Machine-learning estimates, not calculations

zinc-blende ZnS (space group F-43m, no. 216), As–Be complex (As(S)–Be(Zn))
functional: ML-estimated HSE06
binding energy of the complex (As(S)⁻¹ + Be(Zn)⁰ ⇌ (As(S)–Be(Zn))⁻¹, positive if bound): 0.22 eV

h-BN (space group P63/mmc), B on N's site next to interstitial Cl
functional: estimated HSE06
binding energy of the complex (neutral defects, positive if bound): 3.68 eV

wurtzite zinc monoxide, Cl–Mn complex (Cl(O)–Mn(i))
functional: ML-HSE06
binding energy of the complex (neutral defects, positive if bound): -0.12 eV

zinc-blende ZnSe (space group F-43m, no. 216), Mo–Ni complex (Mo(Zn)–Ni(i))
functional: surrogate HSE06
binding energy of the complex (Mo(Zn)⁺¹ + Ni(i)⁰ ⇌ (Mo(Zn)–Ni(i))⁺¹, positive if bound): 0.32 eV

4H-carborundum (space group P6_3mc, no. 186), Be–N complex (Be(Si)–N(i))
functional: estimated HSE06
binding energy of the complex (Be(Si)⁰ + N(i)⁺² ⇌ (Be(Si)–N(i))⁺², positive if bound): 3.29 eV

diamond (carbon), Fe–Ni complex (Fe(i)–Ni(i))
functional: ML-HSE06
binding energy of the complex (Fe(i)⁰ + Ni(i)⁰ ⇌ (Fe(i)–Ni(i))⁰, positive if bound): 1.88 eV

2H-WS2 (space group P63/mmc), Se on S's site next to Zr on W's site
functional: surrogate HSE06
binding energy of the complex (Se(S)⁰ + Zr(W)⁰ ⇌ (Se(S)–Zr(W))⁰, positive if bound): 0.04 eV

3C-gallium monophosphide, Be–vacancy complex (Be(Ga)–V(Ga))
functional: estimated HSE06
binding energy of the complex (Be(Ga)⁻¹ + V(Ga)⁻¹ ⇌ (Be(Ga)–V(Ga))⁻², positive if bound): -0.11 eV

wurtzite AlN (space group P63mc), B on Al's site next to Fe on Al's site
functional: estimated HSE06
binding energy of the complex (neutral defects, positive if bound): 0.15 eV

monoclinic hafnium(IV) oxide (space group P2_1/c, no. 14), Y–Co complex (Y(Hf)–Co(i))
functional: ML-estimated HSE06
binding energy of the complex (neutral defects, positive if bound): 4.06 eV

InGaZnO4 (space group P2/m), Li on In's site next to Y on In's site, an ordered alloy
functional: ML-predicted HSE06
binding energy of the complex (Li(In)⁻¹ + Y(In)⁰ ⇌ (Li(In)–Y(In))⁻¹, positive if bound): 0.21 eV

wurtzite gallium mononitride (space group P6_3mc, no. 186), Sb–W complex (Sb(Ga)–W(Ga))
functional: estimated HSE06
binding energy of the complex (neutral defects, positive if bound): 0.56 eV

cuprite (red copper oxide), Al–I complex (Al(Cu)–I(O))
functional: ML-estimated HSE06
binding energy of the complex (Al(Cu)⁺¹ + I(O)⁻¹ ⇌ (Al(Cu)–I(O))⁰, positive if bound): 0.92 eV

cubic gallium monoarsenide, Mg–Na complex (Mg(Ga)–Na(Ga))
functional: ML-estimated HSE06
binding energy of the complex (Mg(Ga)⁻¹ + Na(Ga)⁻¹ ⇌ (Mg(Ga)–Na(Ga))⁻², positive if bound): -0.11 eV

Si2N2O (space group Cmc21), S on O's site next to a vacancy of N
functional: ML-predicted HSE06
binding energy of the complex (EF at midgap, positive if bound): 0.72 eV

α-aluminum(III) oxide (space group R-3c, no. 167), C–H complex (C(i)–H(i))
functional: surrogate HSE06
binding energy of the complex (C(i)⁺² + H(i)⁺¹ ⇌ (C(i)–H(i))⁺³, positive if bound): -0.18 eV